Surrogate-model predictions

Calculations on the P-Al pair (P_Hf–Al_Hf) in m-HfO₂ with ML-predicted HSE06 yield a binding energy (positive if they attract) (Al_Hf(-1) + P_Hf(-3) → Al_Hf–P_Hf(-4)) of -0.09 eV.